Surrogate-model predictions.

According to ML-r²SCAN+rVV10, the NaPtPO₃F(OH) homobilayer (remark: this method failed a lab check) has a work of separation of 0.597 J/m².

According to ML-r²SCAN+rVV10, the Bi₂Te₃ homobilayer (remark: this method failed a lab check) has a work of separation of 0.301 J/m².

According to ML-r²SCAN+rVV10, the Sb₂Se₂O homobilayer (remark: this method failed a lab check) has a work of separation of 0.327 J/m².

At the ML-r²SCAN+rVV10 level, the Ca₂Ag homobilayer (remark: this method failed a lab check) shows a work of separation of 0.359 J/m².

According to ML-r²SCAN+rVV10, the LaTe₂S homobilayer (remark: this method failed a lab check) has a work of separation of 0.381 J/m².

At the ML-r²SCAN+rVV10 level, bilayer GaNH3F3 (remark: this method failed a lab check) shows a work of separation of 0.538 J/m².

At the ML-r²SCAN+rVV10 level, the PBr₃ homobilayer (remark: this method failed a lab check) shows a work of separation of 0.178 J/m².

According to ML-r²SCAN+rVV10, the CrAgP₂Se₆ homobilayer (remark: this method failed a lab check) has a work of separation of 0.262 J/m².

At the ML-r²SCAN+rVV10 level, the LaSe₃ homobilayer (remark: this method failed a lab check) shows a work of separation of 0.343 J/m².

According to ML-r²SCAN+rVV10, the Nb₃SI₇ homobilayer (remark: this method failed a lab check) has a work of separation of 0.256 J/m².

According to ML-r²SCAN+rVV10, the TaFe₂Te₂ homobilayer (remark: this method failed a lab check) has a work of separation of 0.370 J/m².

At the ML-r²SCAN+rVV10 level, the TaOs₂Se₂ homobilayer (remark: this method failed a lab check) shows a work of separation of 0.390 J/m².